These calculated values have been blurred a little, so none is exact.

For reference, the approximate r2SCAN transfer energy from bulk Si to bulk Si0.75Ge0.25 for H (interstitial) at the boundary between the Si0.75Ge0.25 layer and the underlying Si(110) (1.19×10¹⁴ per cm²) (remark: the alloy is an ordered stand-in) is about -0.09 eV.
When diffusion of interstitial Li in zinc-blende BAs (No. 216, charge state +1) is treated with approximate r2SCAN, the Em (3D) is 1.1 eV.
For K migration by the interstitial mechanism in GeO2 (P3121, α-quartz, charge +1), the approximate r2SCAN migration barrier along [0 0 1] is about 0.07 eV.
Our approximate r2SCAN estimate of the Eb for (V_Si-F_i)⁰ formed from V_Si⁻¹ + F_i⁺¹ (positive if bound) for the F_i–V_Si pair in diamond cubic Si is 2.2 eV.
The approximate r2SCAN+rVV10 with HSE06 band edges value of the ΔEv (CaGa4O7 relative to MoS2) for the C2/c CaGa4O7(100)/R3m MoS2(0001) heterointerface is about -1.64 eV.
